Calculated results with some random noise added

- wurtzite GaN (P63mc), Al on Ga's site next to interstitial Ga: approximate HSE06 (remark: the host may rearrange around Al_Ga–Ga_i(+1)) binding energy (attraction positive) for Al_Ga(0) + Ga_i(+1) → Al_Ga–Ga_i(+1) 0.08 eV